ML-r2SCAN gives a neutral H vacancy in Mg2(OH)3Cl [Pnma] (H-rich) a defect formation energy of 3.27 eV.
ML-r2SCAN+rVV10 gives HfPbBa2S5 [Cmc21, #36] (remark: without LO-TO splitting) a highest Γ-point phonon frequency of 349 1/cm.
ML-HSE06 with spin–orbit coupling gives the Ge/GaAsP (P content 62.5%) heterojunction on a (001) GaP substrate (remark: this method failed a lab check) a band offset CBM(GaAs0.375P0.625) − CBM(Ge) of 0.24 eV.
ML-r2SCAN gives the dilute limit of Ga doping in Ac [Im-3m, #229] a solution enthalpy referenced to the pure solute element of -0.56 eV.